Estimates, from a fitted model

Columns: ML-estimated energy gap [eV]; ML-estimated mean atomic volume [Å³]; ML-estimated melting point [kelvins]; ML-estimated formation enthalpy [eV/atom]
Ba2TbGaTe5 = 1.08, 34.8, 1398, -1.5
FeNaSiS4 (space group P212121) = 1.82, 21.7, 1042, -0.9
Cd0.6Mn0.4Se = 2.22, 26.5, 1394, -0.74
IrCuPr2O6 = 0.45, 12.39, 1781, -2.3
Al6TeO12 (space group R-3) = 5.98, 9.18, 1935, -3.0
La4InBiS8.55O0.45 = 1.88, 24.1, 1552, -1.9
Hf0.96Co0.04S2 = 1.99, 22.1, 1792, -1.7
NbErO4 = 4.95, 12.15, 2079, -3.5
VNb6As3O25 = 3.16, 13.52, 1321, -2.4
FeGe3SbO6 = 1.97, 15.03, 1134, -1.5
K2CdGe2Se6 = 2.19, 29.0, 886, -0.77
MnTi2O2N2 = 1.39, 10.88, 1922, -2.1
AgHgPS4 = 2.45, 21.8, 879, -0.31
CuTe6Mo2P = 0.49, 25.9, 1022, -0.23
LiCsSe = 3.23, 29.4, 1061, -1.4
SmYO3 = 5.39, 14.46, 2478, -3.9